| formula | space group | theory | result |
|---|---|---|---|
| Sr3Sc3PAu3 | #10 | ML-r2SCAN | intraband plasma frequency 1.99 eV |
| Ba4Pt2Al | #166 | ML-r2SCAN | intraband plasma frequency 2.32 eV |
| Be2Si3IrW6 | #87 | ML-r2SCAN | intraband plasma frequency 3.32 eV |
| Mn3SnGa | #12 | ML-r2SCAN | intraband plasma frequency 2.41 eV |
| Hf3Mg2Si4 | #12 | ML-r2SCAN | intraband plasma frequency 3.05 eV |
| AlCo3Pt7 | #99 | ML-r2SCAN | intraband plasma frequency 5.05 eV |
| Nb2ScS | #166 | ML-r2SCAN, from the Fermi surface | average unscreened plasma frequency 3.92 eV |
| Zr9Si12Pd12Ru2Pt2 | R3 | ML-r2SCAN | intraband plasma frequency 1.58 eV |